Neural-network predictions for possibly hypothetical materials (not first-principles results).

an ML model of a dielectric-dependent hybrid + SOC gives the La0.5Y0.5Sc0.25In0.75O3/Ba0.5Ca0.5ZrO3 heterojunction, strained to BaSn0.5Ti0.5O3 (001) (remark: this method failed a lab check) a valence-band offset (first layer minus the second layer) of 0.57 eV.
an ML model of a dielectric-dependent hybrid + SOC gives PbZr0.25Ti0.75O3/PbSnO3 on LaScO3(001) (remark: this method failed a lab check) a valence-band offset (first layer minus the second layer) of 0.40 eV.
an ML model of a dielectric-dependent hybrid + SOC gives the LaScO3/LaGa0.25Sc0.75O3 heterojunction, strained to BaTiO3 (001) (remark: this method failed a lab check) a valence-band offset (first layer minus the second layer) of -0.01 eV.
an ML model of a dielectric-dependent hybrid + SOC gives the AgNbO3/Sr0.5Ca0.5Zr0.25Sn0.75O3 heterojunction, strained to PbHfO3 (001) (remark: this method failed a lab check) a valence-band offset (first layer minus the second layer) of 1.38 eV.
an ML model of a dielectric-dependent hybrid + SOC gives SrZr0.25Sn0.75O3/NaSbO3 on GdScO3(001) (remark: this method failed a lab check) a valence-band offset (first layer minus the second layer) of 0.06 eV.
an ML model of a dielectric-dependent hybrid + SOC gives the β-Al0.75Ga1.25O3/β-Al0.75In0.25GaO3 heterojunction, strained to β-Al1.25In0.5Ga0.25O3 (−201) (remark: this method failed a lab check) a valence-band offset (first layer minus the second layer) of -0.13 eV.
an ML model of a dielectric-dependent hybrid + SOC gives the BaSnO3/CaZrO3 heterojunction, strained to LaAl0.25Sc0.75O3 (001) (remark: this method failed a lab check) a valence-band offset (first layer minus the second layer) of -0.25 eV.
an ML model of a dielectric-dependent hybrid + SOC predicts that the β-Al1.5In0.5O3/β-In0.25Ga1.75O3 heterojunction, strained to β-Al1.5Ga0.5O3 (010) (remark: this method failed a lab check) has a valence-band offset (first layer minus the second layer) of -0.18 eV.
an ML model of a dielectric-dependent hybrid + SOC gives the β-AlGaO3/β-Al1.5Ga0.5O3 heterojunction, strained to β-Al0.5Ga1.5O3 (001) (remark: this method failed a lab check) a valence-band offset (first layer minus the second layer) of 0.17 eV.
an ML model of a dielectric-dependent hybrid + SOC predicts that the LaAl0.75Sc0.25O3/CaTiO3 heterojunction, strained to SrTiO3 (001) (remark: this method failed a lab check) has a valence-band offset (first layer minus the second layer) of -0.10 eV.
an ML model of a dielectric-dependent hybrid + SOC gives the SrZrO3/NaSbO3 heterojunction, strained to PrScO3 (001) (remark: this method failed a lab check) a valence-band offset (first layer minus the second layer) of 0.03 eV.
an ML model of a dielectric-dependent hybrid + SOC gives the Ca0.5Pb0.5Zr0.5Hf0.5O3/La0.5Bi0.5YO3 heterojunction, strained to SrHfO3 (001) (remark: this method failed a lab check) a valence-band offset (first layer minus the second layer) of 0.01 eV.
an ML model of a dielectric-dependent hybrid + SOC gives the K0.5Ag0.5TaO3/NaNbO3 heterojunction, strained to Sr0.5Pb0.5TiO3 (001) (remark: this method failed a lab check) a valence-band offset (first layer minus the second layer) of 0.30 eV.
an ML model of a dielectric-dependent hybrid + SOC gives the β-Al1.25In0.5Ga0.25O3/β-Al0.5Ga1.5O3 heterojunction, strained to β-Al0.75In0.5Ga0.75O3 (−201) (remark: this method failed a lab check) a valence-band offset (first layer minus the second layer) of -0.01 eV.
an ML model of a dielectric-dependent hybrid + SOC gives K0.5Ag0.5Nb0.75Sb0.25O3/NaNb0.5Sb0.5O3 on YInO3(001) (remark: this method failed a lab check) a valence-band offset (first layer minus the second layer) of 0.47 eV.
an ML model of a dielectric-dependent hybrid + SOC gives the Sr0.5Ca0.5ZrO3/LaScO3 heterojunction, strained to PrScO3 (001) (remark: this method failed a lab check) a valence-band offset (first layer minus the second layer) of -0.59 eV.